# Predictions of a model fitted to DFT for real and hypothetical materials (not first-principles results)

compound	method	remark	n-type SBH [eV]
Sr5Si3 on 4H-SiC(000-1)	ML-r2SCAN with HSE06 band edges	this method failed a lab check	2.41
HfSn/diamond(111) metal-semiconductor junction	ML-r2SCAN with HSE06 band edges	this method failed a lab check	3.96
AuAl2/AlP(110) metal-semiconductor junction	ML-r2SCAN with HSE06 band edges	this method failed a lab check	0.84
ScCo/3C-SiC(001) metal-semiconductor junction	ML-r2SCAN with HSE06 band edges	this method failed a lab check	0.22
ZrMo2/GaP(001) metal-semiconductor junction	ML-r2SCAN with HSE06 band edges	this method failed a lab check	1.01
YRh/Ge(111) metal-semiconductor junction	ML-r2SCAN with HSE06 band edges	this method failed a lab check	0.38
VH2/β-Ga2O3(001) metal-semiconductor junction	ML-r2SCAN with HSE06 band edges	this method failed a lab check	0.35
TaPt3/diamond(001) metal-semiconductor junction	ML-r2SCAN with HSE06 band edges	this method failed a lab check	4.30
CoAl/InAs(001) metal-semiconductor junction	ML-r2SCAN with HSE06 band edges	this method failed a lab check	-0.40
Ti3Pt5/GaAs(110) metal-semiconductor junction	ML-r2SCAN with HSE06 band edges	this method failed a lab check	0.55
MoNi4 on 3C-SiC(001)	ML-r2SCAN with HSE06 band edges	this method failed a lab check	0.69
Ta2Se/β-Ga2O3(100) metal-semiconductor junction	ML-r2SCAN with HSE06 band edges	this method failed a lab check	0.34